| compound | space group | theory | vibrational Helmholtz energy A_vib at 1000 K [meV atom⁻¹] |
|---|---|---|---|
| K3NaMoSe3S4O7 | I41 | ML-r2SCAN+rVV10 | -328 |
| Ni4Ge3Si | P21/m | ML-DFT (r2SCAN) | -334 |
| BaMn2WO6 | Pca21 | ML-DFT (r2SCAN) | -267 |
| Sc2Si2O7 | C2/m | ML-DFT (r2SCAN) | -141 |
| AuGaN2 | I-42d | ML-DFT (r2SCAN) | -259 |
| AuTa2 | I4/mcm | ML-DFT (r2SCAN) | -459 |
| DyBSe3 | R3m | ML-r2SCAN+rVV10 | -387 |
| RbHTeOF4 | P-1 | ML-DFT (r2SCAN) | -287 |
| CuC10P4H4S4Cl2 | P-1 | ML-r2SCAN+rVV10 | -92 |
| Zn3Fe3Co3Mo4O18 | P1 | ML-r2SCAN+U | -216 |
| Tl2C12H12 | Fm-3 | ML-DFT (r2SCAN) | 13 |
| Te12Rh2I3Br3 | Fmmm | ML-r2SCAN+rVV10 | -526 |
| K2Se | Fm-3m | ML-r2SCAN+rVV10 | -504 |
| KNaPd4F10 | P21/c | ML-DFT (r2SCAN) | -324 |
| Co3OF5 | Amm2 | ML-r2SCAN+U | -262 |
| Ga5AgBi4Te14 | P42/mmc | ML-r2SCAN+rVV10 | -539 |
| Cu2Fe3O3S2 | Pbam | ML-DFT (r2SCAN) | -314 |
| La3Ga5 | Cmcm | ML-DFT (r2SCAN) | -484 |
| Y2TeS2 | Immm | ML-DFT (r2SCAN) | -414 |
| V3Si2O8 | Pc | ML-r2SCAN+U | -132 |
| MgCoFeO4 | Imma | ML-r2SCAN+U | -160 |
| PrBi2O4Br | P4/mmm | ML-DFT (r2SCAN) | -339 |
| BaMg3O4 | Cm | ML-DFT (r2SCAN) | -223 |
| MgZr3Nb3V4O20 | F-43m | ML-r2SCAN+U | -199 |
| ZnCl2 | P42/nmc | ML-r2SCAN+rVV10 | -411 |
| Rb2S2 | P-62m | ML-r2SCAN+rVV10 | -494 |
| LaMn6Te8 | Fm-3m | ML-DFT (r2SCAN) | -515 |
| Y4Ga2O9 | P21/c | ML-DFT (r2SCAN) | -230 |
| VSnSe3 | R-3 | ML-r2SCAN+rVV10 | -435 |
| Ag2HgSnTe2S2 | C2 | ML-r2SCAN+rVV10 | -524 |
| Cs2GeF6 | Fm-3m | ML-DFT (r2SCAN) | -364 |
| MgSnAsP | I212121 | ML-DFT (r2SCAN) | -366 |